According to ML-DFT (r2SCAN), BaAuAg<sub>2</sub> (Cmcm) has a mean interband ε″ (800–2500 nm) of 27.4.
According to ML-DFT (r2SCAN), Sc<sub>2</sub>Ni<sub>2</sub>Zn (C2/c) has a mean interband ε″ (800–2500 nm) of 42.2.
At the ML-DFT (r2SCAN) level, Sr<sub>4</sub>Zr<sub>2</sub>Zn<sub>3</sub>Ag<sub>3</sub> (Imm2) shows a mean interband ε″ (800–2500 nm) of 36.2.
At the ML-DFT (r2SCAN) level, Ca2RuO4 (I4/mmm) shows a mean interband ε″ (800–2500 nm) of 0.1.
At the ML-r²SCAN+rVV10 level, Sr<sub>3</sub>Ca<sub>8</sub>LaAs<sub>12</sub> (I-4m2) shows a mean interband ε″ (800–2500 nm) of 7.9.
At the ML-DFT (r2SCAN) level, CrIr<sub>2</sub>Si<sub>3</sub> (Pmc2<sub>1</sub>) shows a mean interband ε″ (800–2500 nm) of 22.0.
At the ML-DFT (r2SCAN) level, SrCaAlGe<sub>3</sub> (P4<sub>2</sub>/m) shows a mean interband ε″ (800–2500 nm) of 19.5.
At the ML-r²SCAN+rVV10 level, Sr<sub>3</sub>Pd<sub>2</sub>P<sub>3</sub> (Cmcm) shows a mean interband ε″ (800–2500 nm) of 6.6.
At the ML-DFT (r2SCAN) level, NiPd<sub>4</sub>Pt (P4/mmm) shows a mean interband ε″ (800–2500 nm) of 48.9.
According to ML-DFT (r2SCAN), Mg6Sc6Ga (P31) has a mean interband ε″ (800–2500 nm) of 45.1.
At the ML-DFT (r2SCAN) level, Sc<sub>2</sub>Ag<sub>3</sub>B<sub>2</sub> (Cmmm) shows a mean interband ε″ (800–2500 nm) of 34.2.
At the ML-DFT (r2SCAN) level, Mg<sub>2</sub>PtAu (Pmc2<sub>1</sub>) shows a mean interband ε″ (800–2500 nm) of 38.1.